Surrogate-model predictions

P63/mmc NiAs(10-11) on Fdd2 Au2O3(010) by ML-estimated r2SCAN+rVV10 (remark: this method failed a lab check: work of separation) → work of separation 2.6 J/m²
La(111) in contact with MoSi₂(101) by ML-estimated r2SCAN+rVV10 (remark: this method has passed no lab check, and failed one on pairs that react) → work of separation 3.2 J/m²
Cr₃C₂(100) deposited on CoGe₂(111) by ML-estimated r2SCAN+rVV10 → work of separation 3.7 J/m²
P63/mmc Ru(10-10) on I4/mmm Dy2O2Te(101) by ML-estimated r2SCAN+rVV10 (remark: this method failed a lab check: work of separation) → work of separation 1.8 J/m²
BaNbO₃(100) deposited on Nb(111) by ML-estimated r2SCAN+rVV10 → work of separation 2.9 J/m²
TbMg(110) deposited on NbB(111) by ML-estimated r2SCAN+rVV10 → work of separation 3 J/m²
Hf₃Te₂(001) deposited on Sr₃GeO(010) by ML-estimated r2SCAN+rVV10 (remark: this method failed a lab check: work of separation) → work of separation 0.7 J/m²
Cu(110) deposited on TmIn₃(111) by ML-estimated r2SCAN+rVV10 → work of separation 2.5 J/m²
I4/mmm MoSi2(001) on P63/mmc Pm(0001) by ML-estimated r2SCAN+rVV10 → work of separation 3.4 J/m²
CoPt(101) deposited on LuIr₂(100) by ML-estimated r2SCAN+rVV10 → work of separation 3.6 J/m²
Ni₂Si(100) deposited on BaPd(010) by ML-estimated r2SCAN+rVV10 → work of separation 1.8 J/m²
YPd₃(110) deposited on Pr₂O₂Te(103) by ML-estimated r2SCAN+rVV10 (remark: this method failed a lab check: work of separation) → work of separation 1.7 J/m²
Cu(001) on KBr(001) (rock salt structure) by ML-estimated r2SCAN+rVV10 (remark: this method failed a lab check: a work of adhesion's change between two substrates) → work of separation 0.4 J/m²
Pm-3m TbMg(100) on Fm-3m PbTe(100) by ML-estimated r2SCAN+rVV10 (remark: this method failed a lab check: work of separation) → work of separation 2 J/m²
SrS(100) deposited on BaBiO₃(111) by ML-estimated r2SCAN+rVV10 → work of separation 0.8 J/m²
YSi(001) deposited on SrSb₂O₆(101̄2) by ML-estimated r2SCAN+rVV10 (remark: this method failed a lab check: work of separation) → work of separation 2.4 J/m²
CuGaSe₂(110) deposited on CaHBr(001) by ML-estimated r2SCAN+rVV10 → work of separation 0.2 J/m²
Hf(0001) in contact with TiO2-ended BaTiO₃(001) by ML-estimated r2SCAN+rVV10 (remark: this method failed a lab check: a work of adhesion's change between two substrates) → work of separation 3.3 J/m²
ZnSe(110) deposited on Nb₂O₅(100) by ML-estimated r2SCAN+rVV10 → work of separation 0.4 J/m²
P-6m2 ZrTe(11-20) on P4/mbm YB4(110) by ML-estimated r2SCAN+rVV10 → work of separation 2.2 J/m²
NaI(100) deposited on cubic GaN(111)A by ML-estimated r2SCAN+rVV10 → work of separation 0.6 J/m²
Nb₃Sn(100) deposited on Na(100) by ML-estimated r2SCAN+rVV10 → work of separation 1.2 J/m²
Ni₃Se₂(011̄2) deposited on YbHg(110) by ML-estimated r2SCAN+rVV10 → work of separation 1.8 J/m²
hexagonal C(0001) deposited on VB(111) by ML-estimated r2SCAN+rVV10 → work of separation 0.3 J/m²